Ba2PdSn (R3m) | ML-r²SCAN, quasi-harmonic to first order | mean linear thermal expansion coefficient at 300 K from r2SCAN: 17.1 ppm/°C
Mo3Ga/3C-SiC(110) metal-semiconductor junction | ML-r²SCAN with HSE06 band edges (remark: this method failed a lab check) | barrier height ΦBn: 0.50 eV
Cs2NpO4 (I4/mmm), neutral O vacancy, O-rich | ML-r²SCAN+U | energy of formation: 3.51 eV
SrVP4O12 (P1) | ML-r²SCAN+U | B0: 46.4 GPa